These calculated values have been blurred a little, so none is exact.

Evaluating the (0/2+) charge transition level above the VBM for a hydrogen interstitial defect adjacent to sulfur-site chlorine in 2H-molybdenum disulphide (P6$_{3}$/mmc, no. 194) with approximate DFT-HSE06 gives about 0.66 eV.
Based on approximate r2SCAN (VASP, relaxed), the n-SBH change for the Ga-on-Si defect in atomic layer 3 (site 3, next to 4 Si atoms) of the Si/amorphous Ti$_{0.50}$Si$_{0.50}$ junction, sample 1 is estimated at about 0.32 eV.
Next is a Σ5(310) grain boundary in Ir with substitutional Cl at the loose site, where approximate r2SCAN (Ansatz, on a learned potential's structure, grain ang: 16, mesh ang: 40, relaxed ang: 11) puts the segregation energy per point defect at about -2.59 eV.
With the approximate r2SCAN+rVV10 with HSE06 band edges functional, the conduction band discontinuity ΔE$_{c}$ (positive if higher in GaSe) for P-6m2 GaSe(0001) on Fd-3m Si(111) works out to about 0.62 eV.
Entry for a vacant aluminum site adjacent to aluminum-site silicon in theta-aluminum oxide (remark: the host may rearrange around Si_Al–v_Al(0); the host may rearrange around Si_Al–v_Al(-1)): approximate DFT-r2SCAN acceptor ionization energy (-/0) = about 0.45 eV.
